Estimates for ideal, clean interfaces

| crystal | functional | work of separation W_sep [J/m2] |
|---|---|---|
| P-3m1 Ge2As2Te5(0001) on Fm-3m K2PtCl6(111) | estimated r²SCAN+rVV10 | 0.31 |